Estimates, from a fitted model

For each compound: ML-estimated Vickers hardness H_V [GPa]; ML-estimated Young's modulus [GPa]
Li2Al | 1.7 48.7
Nd2PdGe3 | 3.8 116
CeAlSi0.88Ge0.12 | 4.9 136
Ru0.89Os0.08Ir0.027Ni0.003As2 | 10 252
V3SiC | 12 293
Al3B | 4.1 130
HoTlNi | 3.3 93
Im-3m ZrVDySiNb | 6.1 139
Cu2ZnGeSe2S2 | 3.5 80
CeC | 6.7 103
Hg2Pd2Ag | 1.7 89
K3Al2P3 | 2.4 34.0
Fe0.92O0.9S0.1 (#225) | 5.6 142
TiNVMoW (#229) | 9 317
Mn0.93Fe0.07TiO3 (#148) | 6.2 182
TiB6 | 29 269
PtSn5 | 2.1 86
Ti2AlGe | 5.3 172
Fm-3m CrCoCuNi | 2.1 192
Co0.04Ni0.96Bi0.01Sb0.88As0.11Se | 5.2 125
Ti3W7 | 8.0 273
Nb2O | 9 275
In2Co2Te2O3 | 3.7 71
Mn5Ga3 | 5.5 155